ML estimates for known or invented materials.

a W(110)/LiNbO₃(11−20) stack was studied in ML-r²SCAN+rVV10 with HSE06 band edges, where its n-type Schottky barrier height equals 0.92 eV.
Within ML-r²SCAN+rVV10 with HSE06 band edges, a Sr(111)/YF₃(010) stack is found to have an n-type Schottky barrier height of 2.10 eV.
Within ML-r²SCAN+rVV10 with HSE06 band edges, Zn(0001) on Sr-ended SrZrO3(101) (orthorhombic perovskite structure) is found to have an n-type Schottky barrier height of 1.76 eV.
Bi(0001) on MgSiN2(010) (β-NaFeO2 structure) was studied in ML-r²SCAN+rVV10 with HSE06 band edges, where its n-type Schottky barrier height equals 3.13 eV.